At the ML-r2SCAN+rVV10 with HSE06 band edges level, Pb(001)/ZnWO₄(010) shows a barrier height ΦBn of 0.48 eV.